Estimates for ideal, clean interfaces

1. cubic BaNbO₃(110)/cubic LuPd(100) interface: estimated r2SCAN+rVV10 work of separation (WoS) 2.6 J/m^2
2. β-WP₂(111)/cubic TiIr₃(100) interface: estimated r2SCAN+rVV10 work of separation (WoS) 4.07 J/m^2
3. B2 HoRh(110)/bcc Mo(100) interface: estimated r2SCAN+rVV10 work of separation (WoS) 3.63 J/m^2
4. tetragonal Ta₂Ni(110)/tetragonal ZrH₂(112) interface: estimated r2SCAN+rVV10 work of separation (WoS) 3.37 J/m^2
5. cubic SrTl(100)/rhombohedral MoB₂(101̄4) interface: estimated r2SCAN+rVV10 work of separation (WoS) 2.12 J/m^2
6. TiSi₂(010) (Cmcm)/monoclinic Sb₂AsS₂(201̄) interface: estimated r2SCAN+rVV10 (remark: this method failed a lab check: work of separation) work of separation (WoS) 1.44 J/m^2
7. cubic Ir(110)/hexagonal MgB₂(101̄0) interface: estimated r2SCAN+rVV10 work of separation (WoS) 5.76 J/m^2
8. β-FeSi₂(010)/tetragonal TeO₂(100) interface: estimated r2SCAN+rVV10 work of separation (WoS) 1.82 J/m^2